Surrogate-model predictions for known or invented materials

ML-r2SCAN+rVV10 run on PtAs2(100)/Bi3Se4(0001) interface (remark: this method failed a lab check) finished: work per unit area to separate the interface into two free surfaces = 0.68 J/m2
ML-r2SCAN with HSE06's shift run on amorphous Si94B6 oxynitride with 51% N (remark: a learned potential made the glass; this method failed a lab check) finished: estimated Tauc-plot optical bandgap = 5.03 eV
ML-DFT (r2SCAN) run on Ta3N4 (P63/m) finished: ΔHf = -1.23 eV atom⁻¹
ML-HSE06 with spin–orbit coupling run on Hg0.625Zn0.375S0.1875Se0.8125/AlSb, strained to GaSb (001) (remark: this method failed a lab check) finished: CBO (AlSb − Hg0.625Zn0.375S0.1875Se0.8125) = 1.58 eV
ML-DFT (r2SCAN) run on K2Tl2PtO6 (C2/m) finished: ΔHf = -1.09 eV atom⁻¹
ML-hybrid DFT (HSE06) run on (H3O)Rh(HPO3)2 (P63mc) finished: estimated E_gap = 4.69 eV
ML-hybrid DFT (HSE06) run on KLa2AsO6 (C2/m) finished: estimated E_gap = 5.22 eV
ML-DFT (r2SCAN) run on Mg2Ag5O3(11-1) (C2/c) finished: workfunction = 4.56 eV
ML-DFT (r2SCAN) run on LuBe13(110) (Fm-3c) finished: workfunction = 4.38 eV
ML-r2SCAN+rVV10 with HSE06 band edges run on CaF2(111) on Cs2SnCl6(100) finished: VBO (CaF2 − Cs2SnCl6) = -2.60 eV
ML-hybrid DFT (HSE06) run on ZnGeN2 (Pna21), interstitial N (remark: further charges may be stable) finished: (+1/0) donor level above the valence band = 1.66 eV
ML-DFT (r2SCAN) run on Gd2GePt5 (P4/mmm) finished: G-modulus = 50 GPa
ML-DFT (r2SCAN) run on BiSc4Pt5 (P4/mmm) finished: G-modulus = 35.8 GPa
ML-DFT (r2SCAN) run on W2Te3Se (Cmce), neutral V_{Te} center, under tellurium-rich conditions finished: E_f = 2.60 eV
ML-r2SCAN+rVV10 run on Al2Si4O10(O2) (P-1), (-111) surface finished: VBM depth below vacuum = 7.74 eV
ML-r2SCAN+rVV10 run on ZnIn2Se4(001)/SrCaSi(001) interface (remark: this method failed a lab check) finished: work per unit area to separate the interface into two free surfaces = 1.58 J/m2